Output of a DFT surrogate for real and hypothetical materials (not first-principles results)

When La3In on AlGaN2(0001) is calculated with ML-r²SCAN with HSE06 band edges (remark: this method failed a lab check), the electron injection barrier is 0.9 eV. We ran ML-r²SCAN with HSE06 band edges on Pd3B/ZnO(0001) (remark: this method failed a lab check) and found that its electron injection barrier is 0.2 eV. We ran ML-r²SCAN with HSE06 band edges on HfGe/O-terminated diamond(110) (remark: this method failed a lab check) and found that its electron injection barrier is 3.2 eV. When ScRe2/GaP(001) is calculated with ML-r²SCAN with HSE06 band edges (remark: this method failed a lab check), the electron injection barrier is 0.9 eV. We ran ML-r²SCAN with HSE06 band edges on TaRu/diamond(111) (remark: this method failed a lab check) and found that its electron injection barrier is 4.2 eV. When Zr3Si2/diamond(001) is calculated with ML-r²SCAN with HSE06 band edges (remark: this method failed a lab check), the electron injection barrier is 3.9 eV. When SnP3/c-BN(001) is calculated with ML-r²SCAN with HSE06 band edges (remark: this method failed a lab check), the electron injection barrier is 3.0 eV. When Eu/Ge(001) is calculated with ML-r²SCAN with HSE06 band edges (remark: this method failed a lab check), the electron injection barrier is 0.3 eV. When InBi/AlAs(001) is calculated with ML-r²SCAN with HSE06 band edges (remark: this method failed a lab check), the electron injection barrier is 1.1 eV. When La2Sn5/Si(110), with interfacial Sb is calculated with ML-r²SCAN with HSE06 band edges (remark: this method failed a lab check), the electron injection barrier is 0.5 eV. We ran ML-r²SCAN with HSE06 band edges on ScAs/Si(110) (remark: this method failed a lab check) and found that its electron injection barrier is 0.5 eV. We ran ML-r²SCAN with HSE06 band edges on ScB2/O-terminated diamond(111) (remark: this method failed a lab check) and found that its electron injection barrier is 3.7 eV. We ran ML-r²SCAN with HSE06 band edges on MgGa2/Ga2AsSb(110) (remark: this method failed a lab check) and found that its electron injection barrier is 0.2 eV. We ran ML-r²SCAN with HSE06 band edges on PtAl2/H-terminated diamond(001) (remark: this method failed a lab check) and found that its electron injection barrier is 4.8 eV. We ran ML-r²SCAN with HSE06 band edges on VSi2/AlGaN2(10-10) (remark: this method failed a lab check) and found that its electron injection barrier is 1.4 eV. When RhSn2/diamond(111) is calculated with ML-r²SCAN with HSE06 band edges (remark: this method failed a lab check), the electron injection barrier is 4.2 eV.